Machine-learning estimates for known or invented materials.

| formula | symmetry | method | remark | result |
|---|---|---|---|---|
| magnesium indium tin germanide (Mg2In4Sn3Ge) | P-4m2, #115 | ML-r2SCAN meta-GGA | - | ΔEf 0.03 eV atom⁻¹ |
| NiGa2GeO6 | C2/c, #15 | ML-HSE06 hybrid DFT | - | estimated VBM–CBM gap 3.50 eV |
| a-Zn0.56Ga0.21Al0.15In0.08O1.22 | - | ML-r2SCAN+rVV10 | a learned potential made the glass | modulus of elasticity 100 GPa |
| calcium lanthanum gallium oxide (Ca5La3Ga4O16) | P1, #1 | ML-r2SCAN+rVV10 | - | ΔEf -2.95 eV atom⁻¹ |